compound & space group & system & functional & remark & result \\
\hline
RbU3S4I8Cl2 & No. 19 & - & ML-r2SCAN+rVV10 & - & estimated bandgap energy 0.98 eV \\
CaV2O6 & No. 12 & Si(V) center & ML-DD-RSH-CAM & further charges may be stable & (0/+1) charge transition level above the VBM 2.41 eV \\
Ca14H14BrP3O2 & No. 4 & - & ML-r2SCAN+rVV10 & - & effective hole mass 2.83 m_e \\
Ta17O47 & No. 155 & - & ML-HSE06 hybrid DFT & - & estimated bandgap energy 0.00 eV \\
a-Te44Y43Se13 & - & - & ML-r2SCAN with HSE06's shift & a learned potential made the glass; this method failed a lab check & estimated Tauc-plot optical bandgap 1.96 eV \\
Sc6Sb5P & No. 12 & - & ML-r2SCAN meta-GGA & - & estimated bandgap energy 0.00 eV \\
BaMo2O4 & P-3 & (0001) surface & ML-r2SCAN meta-GGA & - & surface energy 0.80 J m-2 \\
Sr2Cu2NpCl5 (10-1) surface & No. 12 & - & ML-r2SCAN meta-GGA & - & ionization energy 3.74 eV \\
CaTaO3 (111) surface & No. 62 & - & ML-r2SCAN meta-GGA & - & surface energy 1.22 J m-2 \\
GeTeS & No. 12 & - & ML-r2SCAN meta-GGA & - & bulk modulus B 14.1 GPa \\
Ge2As2Te5(0001) covered by HoRh(110) & - & - & ML-r2SCAN+rVV10 & this method failed a lab check & work of separation per unit area 1.57 J m-2 \\
Ag2BiAsSe4 (10-1) surface & No. 11 & - & ML-RPBE & - & *CO adsorption energy ΔE from RPBE -0.11 eV \\
RhAlP & I4mm & - & ML-DD-r2SCANH & - & estimated bandgap energy 0.11 eV \\
NaN3(01-12) covered by CaTiO3(010) & - & - & ML-r2SCAN+rVV10 & this method failed a lab check & work of separation per unit area 0.79 J m-2 \\
Na(111) contact to GeS(100) & - & - & ML-r2SCAN+rVV10 with HSE06 band edges & this method failed a lab check & barrier height Φ_Bn 0.30 eV \\
PdSbNi2N4 & No. 10 & - & ML-r2SCAN meta-GGA & - & bulk modulus B 195 GPa \\
Mg3As2 & No. 164 & Sn(As) center, in the growth that favours it most & ML-r2SCAN+rVV10 with HSE06 band edges & further charges may be stable & defect formation energy at mid-gap 0.99 eV \\
a-As42Te26Ge15Sb9Se8 & - & - & ML-r2SCAN+D3 & a learned potential made the glass & form. energy 0.07 eV atom⁻¹ \\
Sr2TiO4(001)/NaF(100) & - & - & ML-r2SCAN+rVV10 with HSE06 band edges & - & band offset VBM(Sr2TiO4) − VBM(NaF) 3.73 eV \\
Ca2Pd7 & Cmcm & neutral Ca vacancy, Ca-rich & ML-r2SCAN meta-GGA & - & E_f 4.23 eV \\
Sr5O2(PO3)(PO4) & No. 4 & - & ML-HSE06 hybrid DFT & - & estimated bandgap energy 3.95 eV \\
In0.625Ga0.375As0.875P0.125/InAs0.25P0.4375Sb0.3125 heterostructure, (001) orientation, at the in-plane lattice constant of InP & - & - & ML-HSE06 + spin-orbit coupling & this method failed a lab check & band offset CBM(InAs0.25P0.4375Sb0.3125) − CBM(In0.625Ga0.375As0.875P0.125) 0.15 eV \\
Ca6Ce5Mn3P10O43 & No. 2 & - & ML-r2SCAN+U & - & G-modulus 45.4 GPa \\
A15 W & - & dilute Sc impurity & ML-r2SCAN meta-GGA & - & solution energy E_sol (elemental solute reference) 0.52 eV \\